Estimates for ideal, clean interfaces

formula & method & remark & work of separation [J/m²] \\
\hline
TaSi₂ (0001) [P6₄22] deposited on AsS₂ (100) [P2₁] & ML-estimated r2SCAN+rVV10 & this method failed a lab check: work of separation & 1.84 \\
Fm-3m NaF(100) on Pnma Cd2GeAs4(001) & ML-estimated r2SCAN+rVV10 & - & 0.22 \\
TiRu (111) [Pm3̄m] deposited on Na₂Te (111) [Fm3̄m] & ML-estimated r2SCAN+rVV10 & this method failed a lab check: work of separation & 1.09 \\
Ibam V6Si5(011) on R-3c Ga2O3(10-11) & ML-estimated r2SCAN+rVV10 & this method failed a lab check: work of separation & 2.33 \\
MoP (0001) [P6̄m2] deposited on CaO (100) [Fm3̄m] & ML-estimated r2SCAN+rVV10 & this method failed a lab check: work of separation & 1.25 \\
P6/mmm YSi2(11-20) on Im-3m V(110) & ML-estimated r2SCAN+rVV10 & - & 3.49 \\
R-3m Sr3P2O8(0001) on P4/nmm SmSF(001) & ML-estimated r2SCAN+rVV10 & - & 0.41 \\
Ge (111) [Fd3̄m] deposited on InN (101̄0) [P6₃mc] & ML-estimated r2SCAN+rVV10 & - & 2.09 \\
Co₂MnSi (110) [Fm3̄m] deposited on Pt₂Si (101) [I4/mmm] & ML-estimated r2SCAN+rVV10 & - & 3.16 \\
GaSb (110) [F4̄3m] deposited on LaLuO₃ (001) [Pnma] & ML-estimated r2SCAN+rVV10 & - & 1.31 \\
Al (111)/InTaO₄ (1̄11) (wolframite structure) interface & ML-estimated r2SCAN+rVV10 & this method failed a lab check: a work of adhesion's change between two substrates & 1.44 \\
CsICl₂ (011̄2) [R3̄m] deposited on ZnSiAs₂ (101) [I4̄2d] & ML-estimated r2SCAN+rVV10 & - & 0.47 \\
In (110) [I4/mmm] deposited on Rh₂P (110) [Fm3̄m] & ML-estimated r2SCAN+rVV10 & - & 2.54 \\
V₃B₂ (110) [P4/mbm] deposited on LaSeF (101̄2) [P6₃/mmc] & ML-estimated r2SCAN+rVV10 & this method failed a lab check: work of separation & 2.07 \\
ScGe (001) [Cmcm] deposited on RbBr (100) [Fm3̄m] & ML-estimated r2SCAN+rVV10 & this method failed a lab check: work of separation & 0.47 \\
TbHg (111) [Pm3̄m] deposited on Ti₂GaC (0001) [P6₃/mmc] & ML-estimated r2SCAN+rVV10 & - & 3.1 \\
GaP (110) [F4̄3m] deposited on AgAlS₂ (110) [I4̄2d] & ML-estimated r2SCAN+rVV10 & - & 0.73 \\
MnAs (101̄1) [P6₃/mmc] deposited on Gd₂BiO₂ (101) [I4/mmm] & ML-estimated r2SCAN+rVV10 & - & 1.35 \\
Rb₂O (110) [Fm3̄m] deposited on SrF₂ (110) [Fm3̄m] & ML-estimated r2SCAN+rVV10 & - & 0.67 \\
Zr₃O (101̄1) [R3̄c] deposited on CaNb₂O₆ (100) [Pbcn] & ML-estimated r2SCAN+rVV10 & this method failed a lab check: work of separation & 1.94 \\
Nd (0001) [P6₃/mmc] deposited on CrBr₃ (0001) [R3̄] & ML-estimated r2SCAN+rVV10 & this method failed a lab check: work of separation & 1.15 \\
Li₃Sb (111) [Fm3̄m] deposited on InSe (0001) [P6₃/mmc] & ML-estimated r2SCAN+rVV10 & - & 0.43 \\
RbLuSe₂ (101̄4) [R3̄m] deposited on Mg₃P₂O₈ (011) [P2₁/c] & ML-estimated r2SCAN+rVV10 & - & 0.65 \\
W₂C (101) [Pbcn] deposited on Fe (111) [Im3̄m] & ML-estimated r2SCAN+rVV10 & - & 4.8 \\
Ba₂ZnSb₂ (010) [Ibam] deposited on Cs₂SnCl₆ (100) [Fm3̄m] & ML-estimated r2SCAN+rVV10 & - & 0.26 \\
Mo₅Si₃ (110) [I4/mcm] deposited on NiSi (001) [Pnma] & ML-estimated r2SCAN+rVV10 & - & 3.68 \\
WP₂ (010) [Cmc2₁] deposited on RbErS₂ (101̄1) [R3̄m] & ML-estimated r2SCAN+rVV10 & this method failed a lab check: work of separation & 0.6 \\
NiSb (101̄0) [P6₃/mmc] deposited on LaTe (100) [Fm3̄m] & ML-estimated r2SCAN+rVV10 & - & 1.3 \\
Al (110) [Fm3̄m] deposited on Nb₂AlC (0001) [P6₃/mmc] & ML-estimated r2SCAN+rVV10 & - & 3.85 \\
Pm-3m PdCu3(100) on Fd-3m MgSc2S4(100) & ML-estimated r2SCAN+rVV10 & this method failed a lab check: work of separation & 1.54 \\
Ti₃AlC₂ (0001) [P6₃/mmc] deposited on ScPd₃ (100) [Pm3̄m] & ML-estimated r2SCAN+rVV10 & - & 4.51 \\
Pb₂OClF (010) [Cmme] deposited on KNbO₃ (100) [Amm2] & ML-estimated r2SCAN+rVV10 & - & 0.41 \\